## BiOBr (001) [P4/nmm]/LaSF (001) [P4/nmm] junction
ML-r2SCAN+rVV10 with HSE06 band edges results
valence-band offset (BiOBr minus LaSF): -1.12 eV